# ML estimates for possibly hypothetical materials (not calculations)

* cerium oxytelluride [No. 139]: ML-r2SCAN meta-GGA elastic constant (C11) 157 GPa
* CaSc2S4 [Pnma], at 300 K: ML-r2SCAN meta-GGA lattice thermal conductivity 3.49 W/(m K)
* Ge1 Mg1 Mn2 O4 [No. 7]: ML-HSE06 hybrid DFT predicted least direct gap 2.37 eV
* rhodium gold telluride Rh3AuTe6 [No. 146]: ML-r2SCAN+rVV10 width of hyperbolic range 0.000 eV